Compound	Space group	Method	Remark	Result
SnSe₂ monolayer in contact with Ti₂CCl₂	-	ML-r²SCAN+rVV10 with HSE06 band edges	this method failed a lab check	n-type barrier height 0.20 eV
interface of SiGe (Ge content 56.25%) with SiGe (Ge content 25%) grown on Si₀.₈₁₂₅Ge₀.₁₈₇₅(110)	-	ML-HSE06 + SOC	this method failed a lab check	valence band offset ΔE_v (positive if lower in Si₀.₇₅Ge₀.₂₅) 0.34 eV
Mo₇₃W₂₇ glass	-	ML-DFT-r2SCAN	a learned potential made the glass	gravimetric density 12.37 g/cc
monoclinic Sc₂₄CdPtO₂₆	C2	ML-DFT-HSE06	-	predicted energy gap 0.00 eV